Neural-network predictions for known or invented materials (not simulated directly):

ML-r²SCAN run on monoclinic Zn3TeSeS (Cc, No. 9) (remark: without LO-TO splitting) finished: maximum zone-center phonon frequency (no LO-TO splitting) = 298 cm⁻¹
ML-r2SCAN+rVV10 run on orthorhombic Tc4TlCs7Br20Cl4 (Pmn21, No. 31) finished: predicted band gap = 1.35 eV
ML-r2SCAN with HSE06's shift run on non-crystalline Hf0.46Ta0.37Ti0.17O2.185 (remark: a learned potential made the glass; this method failed a lab check) finished: predicted Tauc bandgap E_g = 4.44 eV
ML-r²SCAN run on triclinic RhCaCsCl6 (P1, No. 1) finished: m_h* = 12.9 m₀
ML-r2SCAN+U+rVV10 run on hexagonal W2Cs3Cl9 (P63/mmc, No. 194), (10-10) surface plane, from the bulk band edges finished: IP = 5.40 eV
ML-r²SCAN run on orthorhombic NiO2 (Pnma, No. 62), (0 1 0) surface plane finished: r²SCAN ΔE_ads(F) = 1.32 eV
ML-HSE run on trigonal MoHg7SbBi12 (P-3, No. 147) finished: predicted band gap = 0.00 eV
ML-r²SCAN run on amorphous HfO2 with a crystalline HfVN2 overlayer (remark: a learned potential made the glass; this method failed a lab check) finished: gate electrode EWF = 3.52 eV
ML-r2SCAN+rVV10 with HSE06 band edges run on ML WSi2N4 in contact with 1T-TaS2 (remark: this method failed a lab check) finished: φ_Bn = 2.18 eV
ML-r2SCAN+rVV10 run on amorphous Si80Ga10In10 oxynitride with 76% N (remark: a learned potential made the glass) finished: formation energy E_f = -1.35 eV/atom
ML-r²SCAN run on Sc3Ag5Pd10 (Immm) finished: bulk resistivity at room temperature = 10.5 micro-ohm cm
ML-r2SCAN+rVV10 and HSE06 run on C6H15BrN3NaO3 (P31c) finished: ε(0) = 4.07